Within ML-r2SCAN meta-GGA, a neutral vacant vanadium site (Va_V) in Ta₃Tl₃V₃Fe₃Si₂₆ in I4̄3m (V-rich) is found to have an E_form of 2.96 eV.